Task: estimate the ML-HSE06 result for the (-111) surface of Ca1 Mg1 Na2 O8 P2 in P-1, #2 (from the bulk band edges).
Answer: ionization potential 7.58 eV

Q: What does an ML model of a learned potential give for amorphous S59Al26Ta15 oxynitride with 39% N?
A: The mass density is 4.01 g/cm³.

Q: What does ML-r²SCAN give for Co6 Ge2 Si1 in Amm2, #38?
A: The predicted bandgap is 0.00 eV.

Task: estimate the ML-r²SCAN+U result for scandium hafnium oxide (Sc2Hf2O7) in C2/m, #12.
Answer: E_form -3.75 eV per atom

Q: What does ML-RPBE give for the (101) surface of Ca-Ga compound CaGa4 in Pnma, #62?
A: The energy of oxygen adsorption with the revised Perdew–Burke–Ernzerhof (RPBE) functional is -1.02 eV.

Q: What does ML-r²SCAN give for the (010) surface of Ru5AuGa6 in Immm?
A: The surface energy per unit area is 1.53 J m-2.

Task: estimate the ML-r²SCAN+rVV10 result for Th2O2TeS in P4/nmm.
Answer: m_e* 0.42 m₀

Q: What does an ML model of a dielectric-dependent hybrid+SOC give for β-In0.25Ga1.75O3/β-In0.5Ga1.5O3 on β-Al0.5In0.5GaO3(−201) (remark: this method failed a lab check)?
A: The CBO (second layer relative to the first layer) is -0.04 eV.

Q: What does ML-r²SCAN give for titanium gold carbide (Ti3Au3C2) in R-3m, #166?
A: The bulk modulus B is 174 GPa.

Task: estimate the ML-r²SCAN+rVV10 with HSE06 band edges result for Ni(001)/orthorhombic perovskite-type YAlO3(100).
Answer: Schottky barrier to the conduction band 3.29 eV

Task: estimate the ML-r²SCAN with hybrid band edges result for amorphous Ca0.5Ta0.5S1.5N0.17 on monolayer MoS2 (remark: a learned potential made the glass; this method failed a lab check).
Answer: CBO (insulator relative to the semiconductor) 1.52 eV

Q: What does ML-r²SCAN+rVV10 give for C10H11CrNO2 in P21/m, #11?
A: The m_e* is 8.4 m₀.

Task: estimate the ML-HSE06+SOC result for In0.0625Ga0.9375As/GaP0.5Sb0.5 on GaAs(001) (remark: this method failed a lab check).
Answer: CBO (second layer relative to the first layer) 0.42 eV

Task: estimate the ML-r²SCAN+rVV10 result for barium strontium magnesium antimonide (BaSrMgSb2) in Cmc21, #36 (remark: without LO-TO splitting).
Answer: top zone-centre optical mode 243 cm-1

Task: estimate the ML-r²SCAN result for the crystalline Ni3Tc–a-HfO2 interface, with 7 interfacial O atoms per nm² (remark: a learned potential made the glass).
Answer: unrelaxed W_sep 2.41 J m-2

Q: What does ML-r²SCAN+rVV10 give for O1 Te1 Zr1 in P63mc, #186?
A: The m_h is 0.50 m₀.

Q: What does ML-r²SCAN+U give for gallium radium sulfide (GaRa2S4) in I41md, #109?
A: The E_form is -1.67 eV per atom.

Task: estimate the ML model of the study of adsorption in HSE06+D4 (starting from r²SCAN's structures) result for the (001) surface of Sr-Rh-Cu compound Sr3RhCu3 in C2/m, #12.
Answer: CO adsorption energy (HSE06+D4) -1.95 eV

Task: estimate the ML-r²SCAN result for Ag1 Cu5 Ge4 In1 Y2 in P3m1, #156.
Answer: G-modulus 44.8 GPa

Task: estimate the ML-r²SCAN result for Al/Pd site exchange in La-Pd-Al compound LaPdAl2 in Cmcm, #63 (charge: 0).
Answer: total energy change on exchanging the positions of two nearby atoms 0.80 eV

Task: estimate the ML-r²SCAN result for the interface between YCo3 and AlN(0001).
Answer: interfacial energy 1.82 J m-2

Task: estimate the ML-r²SCAN result for Sc9Ta4Pt in P63/mmc.
Answer: free-carrier plasma frequency 1.55 eV

Task: estimate the ML-r²SCAN result for Ge2 O12 Re3 in Immm, #71.
Answer: predicted bandgap 0.00 eV

Task: estimate the ML-PBEsol+SOC result for Cu3Sn in Pmmn.
Answer: resistivity ρ at 300 K 6.4 micro-ohm cm